These calculated values have been blurred a little, so none is exact

Within approximate hybrid DFT (HSE06), the carbon-oxygen pair (C_Al–Oᵢ) in sapphire (aluminium oxide) is found to have a complex binding energy (positive means attraction) for (C_Al-Oᵢ)′′′ from C_Al′ + Oᵢ′′ of 1.98 eV.
La migration by the vacancy mechanism in ZrO2 (space group P42/nmc) (tetragonal, on Zr's site, paired with a vacancy of Zr, charge -5) was studied in approximate DFT (r2SCAN) (remark: r2SCAN's barrier changed by -3.96 eV from the smaller supercell to the larger, so it may not be converged in the cell's size; With this defect the whole of the smaller supercell can distort from the tetragonal structure, and fall in r2SCAN by 1.0 eV; The lowest form's or the saddle's largest moves, in the smaller cell and then in HSE06, add up to over 0.8 Å, so HSE06's value is less sure), where its migration barrier in all three dimensions equals 3.36 eV.
The carbon-fluorine pair (C_O–F_O) in polar orthorhombic hafnium dioxide (space group Pca2₁, #29) was studied in approximate hybrid DFT (HSE06), where its complex binding energy (positive means attraction) for (C_O-F_O)′ from C_O′′ + F_O• equals 0.16 eV.
Within approximate hybrid DFT (HSE06), the scandium-scandium pair (Sc_Mg–Sc_Mg) in magnesium monoxide (MgO) is found to have a complex binding energy (positive means attraction) for (Sc_Mg-Sc_Mg)•• from Sc_Mg• + Sc_Mg• of -0.59 eV.
Within approximate hybrid DFT (HSE06), the tin-vacancy pair (Sn_Si–Vac_O) in α-quartz silicon(IV) oxide (space group P3₂21, #154) (remark: Sn_Si–v_O(+2) may not be converged) is found to have a (+2/0) thermodynamic transition level below the conduction band edge of 6.24 eV.
Within approximate hybrid DFT (HSE06), the silver-chlorine pair (Ag_Zn–Cl_O) in zinc monoxide (ZnO) is found to have a complex binding energy (positive means attraction) for Fermi energy at mid-gap of 1.2 eV.
Mo on W's site next to a vacancy of W in 2H-WSe2 (space group P63/mmc) was studied in approximate hybrid DFT (HSE06), where its complex binding energy (positive means attraction) for (Mo_W-Vac_W)′′′ from Mo_W× + Vac_W′′′ equals -0.43 eV.
A titanium atom occupying an aluminum lattice site (Ti_Al) in aluminium nitride (AlN) was studied in approximate hybrid DFT (HSE06), where its (+1/0) thermodynamic transition level above the valence band edge equals 3.42 eV.
The calcium-germanium pair (Ca_Ga–Ge_Ga) in gallium mononitride (GaN) was studied in approximate hybrid DFT (HSE06), where its (+1/0) thermodynamic transition level above the valence band edge equals -0.1 eV.
Within approximate hybrid DFT (HSE06), Ti on Hf's site next to a vacancy of Si in HfSiO4 (space group I41/amd) (remark: Ti_Hf–v_Si(-4) may not be converged; Ti_Hf–v_Si can rearrange into a lower defect) is found to have a (−3/−4) thermodynamic transition level above the valence band edge of 3.09 eV.
The calcium-vacancy pair (Ca_Y–Vac_O) in cubic yttrium(III) oxide was studied in approximate hybrid DFT (HSE06), where its complex binding energy (positive means attraction) for Fermi energy at mid-gap equals 0.87 eV.
Within approximate hybrid DFT (HSE06), the lanthanum-tungsten pair (La_Zr–W_Hf) in hafnium zirconate (HfZrO₄) (space group Pc, #7) (ordered alloy) is found to have a complex binding energy (positive means attraction) for neutral pair from neutral constituents of 3.26 eV.